{"formula": "IrTlO3", "sg": "R-3", "xc": "ML-r2SCAN+rVV10", "largest principal value of ωp [eV]": 0.84}
{"formula": "Ni3Zn3Al5Sr6N7", "sg": "P2", "xc": "ML-r2SCAN meta-GGA", "largest principal value of ωp [eV]": 2.65}
{"formula": "Pd8Cu4NiRa2", "sg": "Cmmm", "xc": "ML-r2SCAN+U", "largest principal value of ωp [eV]": 3.30}
{"formula": "RuCoSc3Y3C6", "sg": "Fdd2", "xc": "ML-r2SCAN meta-GGA", "largest principal value of ωp [eV]": 1.99}
{"formula": "Rh6Al5Se", "sg": "Cmmm", "xc": "ML-r2SCAN meta-GGA", "largest principal value of ωp [eV]": 4.20}
{"formula": "Au5CoZr", "sg": "P4/mmm", "xc": "ML-r2SCAN meta-GGA", "largest principal value of ωp [eV]": 3.48}
{"formula": "AlPtEr", "sg": "Pnma", "xc": "ML-r2SCAN meta-GGA", "largest principal value of ωp [eV]": 4.28}
{"formula": "Cu3RhIr2Zr3", "sg": "P-62m", "xc": "ML-r2SCAN meta-GGA", "largest principal value of ωp [eV]": 4.00}
{"formula": "Y2SiTe", "sg": "R3m", "xc": "ML-r2SCAN meta-GGA", "largest principal value of ωp [eV]": 1.59}
{"formula": "Au5ZnAl2", "sg": "Pbam", "xc": "ML-r2SCAN meta-GGA", "largest principal value of ωp [eV]": 7.40}
{"formula": "Fe3ScB2", "sg": "P6/mmm", "xc": "ML-r2SCAN meta-GGA", "largest principal value of ωp [eV]": 4.82}
{"formula": "Ga2Hf2N", "sg": "P1", "xc": "ML-r2SCAN meta-GGA", "largest principal value of ωp [eV]": 3.89}
{"formula": "V3Cr2InBi2Te11", "sg": "Immm", "xc": "ML-r2SCAN+rVV10", "largest principal value of ωp [eV]": 1.30}
{"formula": "Bi2Pd3Rh", "sg": "C2/m", "xc": "ML-r2SCAN meta-GGA", "largest principal value of ωp [eV]": 3.97}
{"formula": "Ag2PtSc8", "sg": "C2/m", "xc": "ML-r2SCAN meta-GGA", "largest principal value of ωp [eV]": 1.38}
{"formula": "TiTa4Os5", "sg": "P4/mmm", "xc": "ML-r2SCAN meta-GGA", "largest principal value of ωp [eV]": 6.14}